Machine-learning estimates, not calculations

| formula | functional | remark | work of separation [J/m²] |
|---|---|---|---|
| tetragonal MnPt(110) on rhombohedral BiAlO3(11-20) | ML-estimated r²SCAN+rVV10 | this method failed a lab check: work of separation | 2.1 |
| trigonal Ti6O(0001) on cubic Pt(111) | ML-estimated r²SCAN+rVV10 | - | 6.4 |
| R-3m Sb(01-15) on Pmn21 TaIrTe4(001) | ML-estimated r²SCAN+rVV10 | - | 0.3 |
| trigonal SiTe2(0001) on cubic TiIr3(100) | ML-estimated r²SCAN+rVV10 | - | 3.1 |
| orthorhombic BaPd(010) on tetragonal YSi2(001) | ML-estimated r²SCAN+rVV10 | - | 1.4 |
| tetragonal CuAu(110) on cubic Pd(111) | ML-estimated r²SCAN+rVV10 | - | 3.3 |
| hexagonal V2GaC(0001) on cubic YPt2(110) | ML-estimated r²SCAN+rVV10 | - | 4.2 |
| Fd-3m YPt2(110) on Im-3m Ra(110) | ML-estimated r²SCAN+rVV10 | - | 2.2 |
| Fm-3m SrS(100) on Fm-3m Na2Te(111) | ML-estimated r²SCAN+rVV10 | - | 0.5 |
| Cd(0001) coating on C(111) (diamond structure) | ML-estimated r²SCAN+rVV10 | this method failed its lab check | 0.6 |
| hexagonal Lu(10-11) on hexagonal Zr(10-11) | ML-estimated r²SCAN+rVV10 | - | 3 |
| cubic HoS(100) on hexagonal NdGa2(10-12) | ML-estimated r²SCAN+rVV10 | - | 1.4 |
| cubic SrTiO3(110) on monoclinic Ba3P14(010) | ML-estimated r²SCAN+rVV10 | - | 0.9 |
| cubic Ag(110) on cubic SrTl(100) | ML-estimated r²SCAN+rVV10 | - | 2 |
| orthorhombic Y3Ge5(010) on trigonal NiTe2(0001) | ML-estimated r²SCAN+rVV10 | - | 1.1 |
| cubic ScAl3(110) on hexagonal VB2(10-12) | ML-estimated r²SCAN+rVV10 | - | 3.7 |